an ML model of a dielectric-dependent hybrid+SOC predicts that SrSn0.25Ti0.75O3/KTa0.75Sb0.25O3 on PbSn0.5Ti0.5O3(001) (remark: this method failed a lab check) has a barrier height for holes going from SrSn0.25Ti0.75O3 to KTa0.75Sb0.25O3 of 0.38 eV.
an ML model of a dielectric-dependent hybrid+SOC predicts that the β-AlGaO3/β-AlxIn1−xGaO3 (x = 0.75) heterojunction grown on β-Al1.25Ga0.75O3(−201) (remark: this method failed a lab check) has a barrier height for holes going from β-AlGaO3 to β-Al0.75In0.25GaO3 of -0.33 eV.